These calculated values have been blurred a little, so none is exact.

The approximate PBE0 number for the binding energy (positive if bound) for (F_O–Fe_Ga)⁰ formed from F_O¹⁺ + Fe_Ga¹⁻ of Fe_Ga-F_O in β-Ga2O3 (C2/m) is about 0.86 eV.
In the case of Sn substituting for Si in atomic layer 2 of the interface between amorphous Ni0.50Si0.50 and Si (site 4, coordinated by 1 Ni and 4 Si, sample 2), the electron barrier height shift from approximate r2SCAN (VASP, relaxed) is -0.1 eV.
For a Σ17(410) grain boundary in Cu with O for its roomy atom, the average segregation energy per defect expected from approximate r²SCAN is about -1.05 eV.
Approximate HSE06 predicts the E_seg (from bulk Ge) for Te in place of Ge or Si at the interface of Ge on Si0.25Ge0.75(001) (1.59×10¹⁴ per cm²) (remark: the alloy is an ordered stand-in) to be about -0.06 eV.
The highest TS energy among impurity hops for diffusion of Zn-site Be via Zn vacancies in ZnO (2- charge state), according to approximate r²SCAN, is 2.0 eV.
Approximate HSE06 predicts the binding energy (positive if bound) for neutral pair from neutral constituents for Vac_C-Ge_Si in 4H-SiC (P6_3mc) to be 0.44 eV.
The approximate r2SCAN+rVV10 with HSE06 band edges functional places the conduction-band edge of YAlO3 above that of Li2Se for YAlO3(100) (Pnma) on Li2Se(110) (Fm-3m) at about 0.5 eV.
Approximate r2SCAN with HSE06 band edges predicts the Schottky barrier to the conduction band for PtAl2 on ZnTe(001) (remark: this method failed its lab check) to be 1.20 eV.
The approximate r²SCAN prediction for the ΔE_seg (deepest site) of Y in Ta at 400 K is -1.68 eV.
The approximate r2SCAN (VASP, relaxed) number for the segregation energy relative to the bulk of the tin dopant replacing silicon at site 1 of atomic plane 4 (coordinated by 4 Si) at the interface between silicon and amorphous Mo0.33Si0.67, sample 3 is 0.61 eV.
Here the segregation energy relative to the bulk for S in a void of the film (site 3, with 3 Ti, 1 Ge and 3 Si as neighbours) at a contact of amorphous Ti0.50(Si,Ge)0.50 on Si0.5Ge0.5, sample 10 is given by approximate r2SCAN (VASP, unrelaxed) as about 2.46 eV.
The binding energy (positive if bound) for p-type limit, EF = Ev that approximate HSE06 assigns to Mg on Al's site next to interstitial H in wurtzite AlN (P63mc) is 0.7 eV.
When the Bi-on-N substitutional defect at the interface of In0.25Ga0.75N on (0001)-oriented GaN (0.95×10¹⁴ per cm²) is treated with approximate r²SCAN, the dopant energy at the interface relative to that in bulk In0.25Ga0.75N is 0.1 eV.
The approximate LDA (VASP, on a learned potential's structure, mesh ang: 32) value of the average segregation energy per defect for a (10-11) GB in Ru with O inserted in interstice 1 is about -1.11 eV.
